Properties predicted by machine learning for possibly hypothetical materials (not simulated directly):

Cd8Ga6Te4Se7 (R3m) was studied in ML-r2SCAN and r2SCAN+rVV10, where its highest polar LO phonon frequency equals 238 cm^-1.
Cd2In12HgAs12S3 (P4212) was studied in ML-r2SCAN and r2SCAN+rVV10, where its highest polar LO phonon frequency equals 290 cm^-1.
Within ML-r2SCAN, Ca7Zr(BO3)6 (R-3) is found to have a highest polar LO phonon frequency of 1370 cm^-1.
CsAlMo3O8 (P3m1) was studied in ML-r2SCAN+U and HSE06, where its highest polar LO phonon frequency equals 854 cm^-1.
Within ML-r2SCAN, Sr2PrNbO6 (C2) is found to have a highest polar LO phonon frequency of 724 cm^-1.
BaCa2Sb2 (P-3m1) was studied in ML-r2SCAN and r2SCAN+rVV10, where its highest polar LO phonon frequency equals 209 cm^-1.
Ba8Hg4Sb4As3P (P2_1/m) was studied in ML-r2SCAN+rVV10 and r2SCAN, where its highest polar LO phonon frequency equals 276 cm^-1.
Ba2HfSe4 (Pbam) was studied in ML-r2SCAN and r2SCAN+rVV10, where its highest polar LO phonon frequency equals 219 cm^-1.